{"formula": "ordered YPaSi0.25Ge0.75O2", "sg": "#15", "xc": "ML-DFT (r2SCAN)", "universal elastic anisotropy index": 0.39}